Estimates, from a fitted model

Table. ML-estimated enthalpy of formation ΔH_f [eV/atom].
TbNiGe4 | -0.51
Bi1.92Ru2O6.83S0.05 | -1.23
Ba2AlReO6 | -2.81
ZrV2O4 | -2.91
LiNdF4 | -4.04
FeGa2 (I4/mmm) | -0.15
Ba3Zn3Pd6C2S21 | -0.75
TmNO4 | -1.77
Dy3Ba3NbMn3O16 | -3.04
Ce3N4 | -1.65
AsPt | -0.43
SrCo2P2O7 | -2.40
EuCoO3 | -2.42
LiMg7 | -0.04
η-Zr4Cu2O | -0.98
BaMgTeF | -2.41
RbCaO4 | -1.63
Eu0.01TePb0.99 | -0.38
B2CoO4 | -2.35
LiAlH2CO5 | -2.07
AlTa2 | -0.24
VNO | -1.54
Co3Sb | -0.04
cesium tribromide (CsBr3) | -1.11
Pd8Al | -0.29
Li2Sr | -0.02
La3Co4 | -0.12
Zr5P4O20 | -3.29
Zr2FeNi | -0.33
Al12Si7 | -0.02
PPd | -0.49
Bi3O4 | -1.20